Machine-learning estimates, not calculations

monoclinic HfO2, interstitial P, q = +3 by ML-estimated HSE06 => rate-limiting migration barrier 2.61 eV